Surrogate-model predictions for materials that may not exist:

ML-r2SCAN with spin–orbit coupling gives Na$_2$Ca$_2$MgBe$_7$V$_2$O$_{16}$ (Cmcm) a valence-band spin splitting of 0.00 meV.
ML-r2SCAN with spin–orbit coupling predicts that RbInTeSe (P-1) has a valence-band spin splitting of 0.00 meV.
ML-r2SCAN with spin–orbit coupling gives C$_2$H$_8$La$_2$O$_3$ (Pna2$_1$) a valence-band spin splitting of 0.15 meV.
ML-r2SCAN with spin–orbit coupling gives Rb$_2$Be$_3$Te$_4$ (Ibam) a valence-band spin splitting of 0.00 meV.
ML-r2SCAN with spin–orbit coupling predicts that SrYAgSe$_2$O (Cmcm) has a valence-band spin splitting of 0.00 meV.
ML-r2SCAN with spin–orbit coupling predicts that KLaMo$_2$O$_8$ (P$\bar{3}$m1) has a valence-band spin splitting of 0.00 meV.
ML-r2SCAN with spin–orbit coupling gives C$_{10}$H$_8$F$_6$O$_7$ (P$\bar{1}$) a valence-band spin splitting of 0.00 meV.
ML-r2SCAN with spin–orbit coupling predicts that CsHgF$_2$ (Pm) has a valence-band spin splitting of 0.74 meV.
ML-r2SCAN with spin–orbit coupling gives C$_6$H$_{15}$Cu$_6$NS$_5$ (P$\bar{1}$) a valence-band spin splitting of 0.00 meV.
ML-r2SCAN with spin–orbit coupling predicts that Sr3BiScO6 (P21/c) has a valence-band spin splitting of 0.00 meV.
ML-r2SCAN with spin–orbit coupling predicts that SrCa$_2$V$_2$O$_8$ (R$\bar{3}$m) has a valence-band spin splitting of 0.00 meV.
ML-r2SCAN with spin–orbit coupling gives AgOCN (R3m) a valence-band spin splitting of 1.35 meV.
ML-r2SCAN with spin–orbit coupling gives C$_{15}$H$_{18}$ClLa$_2$NO (C2) a valence-band spin splitting of 0.73 meV.
ML-r2SCAN with spin–orbit coupling predicts that Cs$_3$Hg$_2$Br$_2$F$_5$ (I4/mmm) has a valence-band spin splitting of 0.00 meV.
ML-r2SCAN with spin–orbit coupling predicts that C$_{15}$H$_8$Cl$_5$NO (P$\bar{1}$) has a valence-band spin splitting of 0.00 meV.
ML-r2SCAN with spin–orbit coupling predicts that B$_{10}$H$_8$N$_6$O$_7$ (P$\bar{1}$) has a valence-band spin splitting of 0.00 meV.
ML-r2SCAN with spin–orbit coupling gives Ba2CaCuGa2F14 (C2/c) a valence-band spin splitting of 0.00 meV.
ML-r2SCAN with spin–orbit coupling gives RaLi$_3$Mg$_5$Al$_3$P$_8$ (P31c) a valence-band spin splitting of 0.07 meV.
ML-r2SCAN with spin–orbit coupling predicts that Co2Si3Te3 (R-3) has a valence-band spin splitting of 0.00 meV.
ML-r2SCAN with spin–orbit coupling predicts that Cs$_3$InSb$_2$ (Ibam) has a valence-band spin splitting of 0.00 meV.
ML-r2SCAN with spin–orbit coupling predicts that HoAgSe$_2$ (I4$_1$md) has a valence-band spin splitting of 0.00 meV.
ML-r2SCAN with spin–orbit coupling gives LiAl$_7$Ge$_{10}$P$_{24}$ (Pnma) a valence-band spin splitting of 0.00 meV.
ML-r2SCAN with spin–orbit coupling gives full-Heusler Fe$_2$TiSi a valence-band spin splitting of 0.00 meV.
ML-r2SCAN with spin–orbit coupling predicts that KCaHg$_3$SbBr$_6$Cl$_6$ (P$\bar{1}$) has a valence-band spin splitting of 0.00 meV.